Rough figures, taken from calculations and perturbed at random

A F atom occupying a N site next to Si in place of one Ga atom in wurtzite GaN was studied in approximate HSE06, where its binding energy evaluated at the valence band's top equals -1.16 eV.
Within approximate HSE06, a magnesium atom occupying a germanium site in alpha-quartz GeO2 is found to have a -1/-2 level below the conduction band minimum of 2.93 eV.
Interstitial O and Sn occupying one Ga site side by side in crystalline InGaZnO4, with Ga and Zn ordered in rows was studied in approximate HSE06 (remark: Sn_Ga–O_i(+1) is lower with its parts further apart), where its pair binding energy for a Fermi level at the valence band's top equals -0.65 eV.
Within approximate HSE06, Sc substituting for Hf as a nearest neighbour of the F_O substitutional defect in monoclinic HfO2 (P21/c) is found to have a binding energy (positive if they attract) (F_O(+1) + Sc_Hf(0) → F_O–Sc_Hf(+1)) of 0.37 eV.
The V_Al-H_i pair in rhombohedral LaAlO3 was studied in approximate HSE06, where its binding energy of the pair in charge state -2 equals 2.59 eV.
Within approximate r2SCAN, W atom at an interstitial site [+2] in bixbyite Sc2O3 (unpaired electrons: 2) is found to have a hopping barrier for long-range diffusion (in all three dimensions) of 2.71 eV.
Within approximate HSE06, the As_Si-H_i complex in quartz (SiO2) (P3221) is found to have a binding energy for As_Si(-1) + H_i(-1) → As_Si–H_i(-2) of -0.39 eV.
Within approximate HSE06, the N_C-Sc_Si complex in 4H-SiC (P63mc) is found to have a binding energy (positive if they attract) (between neutral defects) of 3.9 eV.